These calculated values have been blurred a little, so none is exact.

The approximate r2SCAN prediction for the lowest calculated energy vs. the NN pair (charge 0, separation 4.64 Å) of a pair made of a F substitutional on O and a Sr substitutional on La in rhombohedral LAO (R-3c, rhombohedral) is about 0.03 eV.
System: Ar<sub>i</sub> diffusion in orthorhombic yttrium trifluoride (q = 0) (remark: In r2SCAN another form that isn't compact lies up to 0.2 eV below the one that the barrier counts from); functional: approximate r2SCAN; E<sub>mig</sub> along [0 1 0]: 0.38 eV.
Within approximate r2SCAN, the migration energy (E<sub>m</sub>) for three-dimensional transport for Fe<sub>i</sub> diffusion in ordered zinc-blende Si<sub>0.5</sub>Ge<sub>0.5</sub> (q = +1, unpaired electrons: 3) (remark: The search reached its limit of time before it had tried every likely hop, so a lower path is likelier than usual) comes to about 0.55 eV.
The approximate HSE06 association energy (energy released on pairing) for S<sub>C</sub>′ + Sn<sub>C</sub><sup>×</sup> -> (S<sub>C</sub>–Sn<sub>C</sub>)′ for a pair made of substitutional S and substitutional Sn in cubic diamond (carbon) (remark: S_C–Sn_C(-1) has rearranged away from the named sites; the host may rearrange around S_C–Sn_C(-1); S_C–Sn_C(-1) may not be converged) is about 1.39 eV.
Based on approximate HSE06 + SOC, the conduction band offset ΔE<sub>c</sub> (positive if lower in In<sub>0.75</sub>Al<sub>0.25</sub>P) for the Al<sub>0.25</sub>In<sub>0.75</sub>P/Ga<sub>0.75</sub>In<sub>0.25</sub>As interface on a (001) In<sub>0.75</sub>Al<sub>0.25</sub>P substrate is estimated at about -0.8 eV.
Approximate HSE06 metastable trap depth E<sub>c</sub> − E<sub>t</sub> (4+/3+) for a pair made of a C substitutional on O and a Cl substitutional on O in beta-gallium(III) oxide: about 2.51 eV.
Result for In2Se3-tet/PbI<sub>2</sub> bilayer (remark: this method failed a lab check: barrier for holes), approximate r²SCAN+rVV10 with HSE06 band edges level, valence band offset ΔE<sub>v</sub> (positive if lower in In<sub>2</sub>Se<sub>3</sub>-tet): about -1.18 eV.
Within approximate r2SCAN, the migration energy (E<sub>m</sub>) for three-dimensional transport for vacancy-mediated W diffusion on the Ti sublattice in C54 titanium disilicide (remark: In r2SCAN the search met a form with two or more host atoms on other elements' sites, 1.3 eV under the path's top) comes to 5.11 eV.
For reference, the approximate HSE06 migration energy (E<sub>m</sub>) for three-dimensional transport for Au<sub>i</sub> diffusion in bixbyite indium(III) oxide (q = +3) is about 1.85 eV.
